Estimates for ideal, clean interfaces

| Compound | Method | Remark | Work of separation W_sep [J/m2] |
|---|---|---|---|
| L12 ScRh3(100) on rhombohedral CdCl2(0001) | ML-predicted r2SCAN+rVV10 | this method failed a lab check: work of separation | 0.6 |
| I4/mmm Mn3Ga(001) on Pnma Sr2Sn(001) | ML-predicted r2SCAN+rVV10 | this method failed a lab check: work of separation | 1.46 |